Calculated results with some random noise added

Formula	Space group	System	Method	Remark	Result
β-Ga2O3	-	nearest-neighbor pair of S in place of one O atom and Be replacing a Ga atom	approximate HSE06	-	binding energy with pair and constituents neutral 1 eV
monoclinic HfO2	-	Sn replacing a Hf atom paired with interstitial F	approximate HSE06	Sn_Hf–F_i can rearrange into a lower defect; the host may rearrange around F_i(0); F_i can rearrange into a lower defect	pair binding energy at total charge 0 0.26 eV
diamond cubic Si	Fd-3m	Ge on the Si site paired with interstitial Ni	approximate HSE06	Ge_Si–Ni_i(+1) is lower with its parts further apart	energy gain upon Ge_Si(0) + Ni_i(0) + h⁺ → Ge_Si–Ni_i(+1) 0 eV
HfZrO4	Pc	single Sr atom replacing Hf adjacent to a single Sc atom replacing Hf, an ordered alloy	approximate HSE06	-	binding energy (positive if they attract) (Sc_Hf(0) + Sr_Hf(0) → Sc_Hf–Sr_Hf(0)) 0.96 eV
4H-SiC	P63mc	Be_Si substitution paired with phosphorus at a silicon site	approximate HSE06	-	binding energy of the 0 complex 0.75 eV
monoclinic ZrO2	-	nearest-neighbor pair of a titanium atom occupying a zirconium site and substitutional calcium on the zirconium sublattice	approximate HSE06	the host may rearrange around Ca_Zr–Ti_Zr(+1); a lower state of Ca_Zr–Ti_Zr(+1) may be missing; the host may rearrange around Ca_Zr(0)	fixed-charge binding energy (q = +1) 0.6 eV
hexagonal GaN	-	Sn substituting for Ga and Mn occupying one Ga site side by side	approximate HSE06	-	association energy for Mn_Ga(+1) + Sn_Ga(+1) → Mn_Ga–Sn_Ga(+2) -0.39 eV
zincite (ZnO)	-	substitutional In on the Zn site with a vacancy on the Zn sublattice as its nearest neighbour	approximate HSE06	-	binding energy (attraction positive) for In_Zn(+1) + v_Zn(0) → In_Zn–v_Zn(+1) 0.21 eV
hexagonal La2O3	-	first-neighbour pair formed by one H atom in an interstitial position and one Si atom in place of a host La atom	approximate HSE06	-	binding energy of the pair in charge state 0 -0.1 eV
wurtzite AlN	-	Zn on Al's site next to interstitial H	approximate HSE06	-	binding energy associated with Zn_Al(-1) + H_i(-1) → Zn_Al–H_i(-2) -0.06 eV
θ-Al2O3	-	substitutional Mg on the Al sublattice paired with Si on the Al site	approximate HSE06	-	binding energy (attraction positive) for Mg_Al(-1) + Si_Al(-1) → Mg_Al–Si_Al(-2) -0.23 eV
InGaZnO4	P2/m	Zn vacancy immediately neighbouring an extra H atom between lattice sites, an ordered alloy	approximate HSE06	the host may rearrange around v_Zn–H_i(+1); the host may rearrange around v_Zn(0)	stabilization energy of the pair in v_Zn(0) + H_i(+1) → v_Zn–H_i(+1) 1.41 eV